Importantly, the ML-estimated Debye temperature Θ_D of TlSnF3 is 148 kelvin.